ML estimates for materials that may not exist (not simulated directly).

## ZnCaF4 (C2/m)
ML-r²SCAN+U results
ν: 0.347

## AlTaV₂ (#166)
ML-r²SCAN results
ν: 0.273